# Output of a DFT surrogate for real and hypothetical materials (not calculations)

[ML-HSE06 with spin–orbit coupling] interface of GaAs1−xPx (x = 0.625) with AlxGa1−xAs (x = 0.4375), (110) orientation, at the in-plane lattice constant of GaP (remark: this method failed a lab check): conduction band discontinuity ΔE_c (positive if higher in Al0.4375Ga0.5625As) = -0.29 eV
[ML-r²SCAN] cubic Cd2Ti5Hf2O14 (#227), (111) surface: valence band maximum below the vacuum level = 3.61 eV
[an ML model of a dielectric-dependent hybrid with spin–orbit coupling] interface of β-AlInxGa1−xO3 (x = 0.25) with β-Ga2O3, (001) orientation, at the in-plane lattice constant of β-Al0.5In0.25Ga1.25O3 (remark: this method failed a lab check): conduction band discontinuity ΔE_c (positive if higher in β-Ga2O3) = -0.53 eV
[ML-r²SCAN] amorphous Si59Ta32Ti9 oxide (remark: a learned potential made the glass): E_form = -2.94 eV/atom